# Surrogate-model predictions for materials that may not exist (not first-principles results)

With ML-HSE06, we obtain for interstitial Sc in CoSc16Ge15O56 (R-3m) (remark: further charges may be stable) a (1+/0) charge transition level above the VBM of 3.04 eV.

With ML-r2SCAN with HSE06 band edges, we obtain for Se vacancy in SrCuLaSe2S (Cmcm) (remark: further charges may be stable) a (1+/0) charge transition level above the VBM of 1.47 eV.

With ML-DD-RSH-CAM, we obtain for V(S) in Ga2S3 (gallium(III) sulfide) (Ia-3, no. 206) (remark: further charges may be stable) a (1+/0) charge transition level above the VBM of 2.02 eV.

With ML-HSE06, we obtain for Te(F) in LiAsF6 (lithium hexafluoroarsenate) (R-3, no. 148) (remark: further charges may be stable) a (1+/0) charge transition level above the VBM of 4.23 eV.

Calculations on Cl(O) in Au2O3 (gold(III) oxide) (Pbcn, no. 60) with ML-r2SCAN with HSE06 band edges (remark: further charges may be stable) yield a (1+/0) charge transition level above the VBM of 1.85 eV.

Calculations on V(O) in SnMg6O8 (Fm-3m, no. 225) with ML-HSE06 (remark: further charges may be stable) yield a (1+/0) charge transition level above the VBM of 2.91 eV.

With ML-r2SCAN+rVV10 with HSE06 band edges, we obtain for Fe(Li) in Li5GeP3 (P2_1/c, no. 14) (remark: further charges may be stable) a (1+/0) charge transition level above the VBM of 1.10 eV.

Calculations on Te(Si) in Ra2SiTe4 (P2_1/m, no. 11) with ML-r2SCAN+rVV10 with HSE06 band edges (remark: further charges may be stable) yield a (1+/0) charge transition level above the VBM of 0.35 eV.